At the ML-PBEsol level, Hf4 Mn1 (space group I4/m) shows a ΔEf of -0.03 eV atom⁻¹.
At the ML-r2SCAN level, Ba1 Be13 (space group P-3) shows a ΔEf of 0.08 eV atom⁻¹.
According to ML-r2SCAN+U, K3Nb2ZrO9 (space group P3m1) has a ΔEf of -2.79 eV atom⁻¹.
At the ML-r2SCAN level, O20 Pb1 Si9 (space group I-4) shows a ΔEf of -2.76 eV atom⁻¹.